About these data: all values are estimated by a machine-learned model of the named method and are neither calculated nor measured. Some random noise has been added.

For a system consisting of a zirconium–titanium defect pair (Zr_i–Ti_Si) in Si-I, the ML-predicted HSE06 hybrid DFT binding energy of the complex for neutral pair from neutral constituents (positive means attraction) is 1.6 eV.
ML-predicted HSE06 hybrid DFT | a complex of molybdenum at an interstitial site and magnesium at a substitutional site in Ge | pair binding energy for neutral defects (isolated defects minus complex) | about 2.1 eV
As for a complex of one vacancy and four B on adjoining lattice sites in diamond-cubic Ge (Fd-3m) with Cl at an interstitial site attached, the incremental binding energy (separate cluster and interstitial minus the combined complex, all neutral) with ML-predicted HSE06 hybrid DFT comes out at about 5.0 eV.
The ML-predicted HSE06 hybrid DFT number for the binding energy (positive if they attract) (between neutral defects) of a Cr_Si-Ta_Si pair in zinc-blende SiGe (alloy in an ordered configuration) is 1.2 eV.
We report the ML-predicted HSE06 hybrid DFT total binding energy for a cluster of three As and one Sn substituted next to a vacancy in diamond cubic Si (Fd-3m) (remark: all defects neutral) as 5.55 eV.
ML-predicted HSE06 hybrid DFT | a pair made of copper substituting for silicon and gallium substituting for germanium in zinc-blende SiGe (alloy with ordered site occupancy) | pair binding energy for neutral defects (energy cost of separating the pair) | 0.8 eV
Estimated neutral-interstitial binding energy for the Au_i defect attached to a cluster of three Sn substituted next to a vacancy in silicon (ML-predicted HSE06 hybrid DFT): about 3.34 eV.
The table lists the ML-predicted HSE06 hybrid DFT binding energy for neutral defects (energy released on pairing) for the complex formed by H on the Ge site and Hf on the Ge site in zincblende SiGe (ordered alloy structure) as 2.18 eV.
Going by ML-predicted HSE06 hybrid DFT, the binding energy (positive if they attract) (between neutral defects) for Br on Ge's site next to Se on Ge's site in diamond-cubic Ge (Fd-3m) should be about 2.0 eV.
Based on ML-predicted HSE06 hybrid DFT, the binding energy of the added interstitial for the defect in germanium made by adding an extra W atom between lattice sites to the BV complex (remark: all defects neutral) is estimated at 4.51 eV.
ML-predicted HSE06 hybrid DFT puts the interstitial-to-cluster binding energy for a vacant site bordered by four Sn in substitutional positions in diamond cubic Si (Fd-3m) with interstitial Co attached (remark: all defects neutral) at 1.62 eV.
The ML-predicted HSE06 hybrid DFT number for the binding energy (positive if they attract) (between neutral defects) of the Pt_{i}-B_{Si} associate in silicon is 1.0 eV.
The short answer is that the ML-predicted HSE06 hybrid DFT interstitial-to-cluster binding energy for a single Pd interstitial attached to the vacancy-dopant cluster Sb2V in Ge (remark: all defects neutral) is about 2.24 eV.
The binding energy E_b (neutral pair from neutral constituents, > 0 is attractive) obtained with ML-predicted HSE06 hybrid DFT for a defect pair of a Cu substitutional and a Zn interstitial defect in Si is 2.09 eV.
The entry for Sr on Si's site next to Y on Si's site in diamond cubic Si (Fd-3m) records the ML-predicted HSE06 hybrid DFT Eb (neutral defects, positive means attraction) as 2.4 eV.
For the defect in α-Ge made by adding interstitial Na to a vacant site bordered by two Bi in substitutional positions, ML-predicted HSE06 hybrid DFT gives the trapping energy (energy released when the neutral cluster binds one more neutral interstitial) as 0.8 eV.
In this work, the binding energy (positive if they attract) (between neutral defects) for interstitial Ta neighboring substitutional Ag (Taᵢ–Ag_Ge) in α-Ge at the ML-predicted HSE06 hybrid DFT level is 1.98 eV.
The ML-predicted HSE06 hybrid DFT prediction for the total binding energy (energy released on assembling the neutral cluster from isolated neutral defects) of a monovacancy with two N and one Be substituted in its first shell in diamond cubic Si (Fd-3m) is about 6.1 eV.
